Estimates, from a fitted model

For each compound: ML-estimated mean atomic volume [Å³]; ML-estimated melting point [K]; ML-estimated incompressibility [GPa]; ML-estimated thermal conductivity [W/(m K)]
Na₂Te₃W₃O₁₆ (C2, monoclinic) 13.83, 1100, 52, 1.46
Eu₂N₅ClO₉ 14.07, 720, 36, 1.92
CeCu₀.₀₈Ag₀.₉₂Sb₂ 25.5, 1400, 68, 8.5
FeSb₆H₁₆C₉ 14.22, 450, 12, 3.39
Sc2Cu8P4O21 11.23, 1500, 100, 2.82
CsGaSe₃Cl₄O₆ (Pnma, orthorhombic) 21.5, 640, 16, 0.93
In₁.₉₄Ga₀.₀₆S₃ (I4₁/amd, tetragonal) 23.3, 1300, 59, 2.03
CaCu3Pt4S12 (Im-3) 18.06, 1100, 90, 2.88